Surrogate-model predictions

| Compound | Theory | Remark | Ideal work of separation [J/m^2] |
|---|---|---|---|
| In (101) (I4/mmm) deposited on BP (111)B (F-43m) | ML-predicted r2SCAN+rVV10 | this method failed a lab check: work of separation | 1.5 |
| Nb2GaC (0001) (P6_3/mmc) deposited on WO3 (001) (P4/nmm) | ML-predicted r2SCAN+rVV10 | this method failed a lab check: work of separation | 2.9 |
| Fm-3m ThP(100) on P6/mmm TaB2(10-11) | ML-predicted r2SCAN+rVV10 | - | 2.3 |
| P4/nmm TaMoN(001) on Pmn21 AgCu2PS4(010) | ML-predicted r2SCAN+rVV10 | this method failed a lab check: work of separation | 1.1 |
| Ir (100) (Fm-3m) deposited on AgInS2 (110) (I-42d) | ML-predicted r2SCAN+rVV10 | this method failed a lab check: work of separation | 2.8 |
| ThN (100) (Fm-3m) deposited on La3TaO7 (001) (Cmcm) | ML-predicted r2SCAN+rVV10 | this method failed a lab check: work of separation | 2.2 |
| antifluorite-type Li2O (111)/Os (0001) interface | ML-predicted r2SCAN+rVV10 | this method failed a lab check: a work of adhesion's change between two substrates | 0.8 |
| Pd (110) (Fm-3m) deposited on Cu2ZnSnSe4 (100) (I-4) | ML-predicted r2SCAN+rVV10 | this method failed a lab check: work of separation | 2.5 |
| GaP (110) (F-43m) deposited on InS (010) (Pnnm) | ML-predicted r2SCAN+rVV10 | - | 1.3 |
| Co (0001) (P6_3/mmc) deposited on IrO2 (110) (P4_2/mnm) | ML-predicted r2SCAN+rVV10 | - | 2.7 |
| I41/amd YSi2(103) on I4/m Hf5Te4(110) | ML-predicted r2SCAN+rVV10 | - | 1.1 |
| PdCoO2 (01-12) (R-3m) deposited on LaPt2 (111) (Fd-3m) | ML-predicted r2SCAN+rVV10 | - | 3.1 |
| Hf3Te2 (001) (I4/mmm) deposited on Ge (100) (Fd-3m) | ML-predicted r2SCAN+rVV10 | this method failed a lab check: work of separation | 0.4 |
| Fm-3m Pd(110) on Imm2 Cu2SnTe3(101) | ML-predicted r2SCAN+rVV10 | - | 2.6 |
| TiSi2 (001) (C49 type)/Ca (001) interface | ML-predicted r2SCAN+rVV10 | this method has passed no lab check, and failed one on pairs that react | 1.7 |
| W5Si3 (100) (I4/mcm) deposited on Pd (111) (Fm-3m) | ML-predicted r2SCAN+rVV10 | - | 4 |
| Pm-3m SrHg(100) on I4/mmm Gd2BiO2(103) | ML-predicted r2SCAN+rVV10 | - | 1.5 |
| KZnF3 (110) (Pm-3m) deposited on TmOI (001) (P4/nmm) | ML-predicted r2SCAN+rVV10 | - | 0.2 |
| Fm-3m PtIn2(110) on P63/mmc Ru2B3(10-11) | ML-predicted r2SCAN+rVV10 | - | 2.8 |
| SrN6 (001) (Fddd) deposited on ZnAl2Te4 (100) (I-4) | ML-predicted r2SCAN+rVV10 | - | 0.5 |
| Pd2Ge (11-21) (P-62m) deposited on GaSb (110) (F-43m) | ML-predicted r2SCAN+rVV10 | this method failed a lab check: work of separation | 1.3 |
| tugarinovite-type MoO2 (100)/Ni (111) interface | ML-predicted r2SCAN+rVV10 | this method has passed no lab check, and failed one on pairs that react | 2.1 |
| C (100) (Fd-3m) deposited on LaNbO4 (22-1) (C2/c) | ML-predicted r2SCAN+rVV10 | - | 1.8 |
| Ti4O5 (100) (I4/m) deposited on CoGa (110) (Pm-3m) | ML-predicted r2SCAN+rVV10 | - | 2.7 |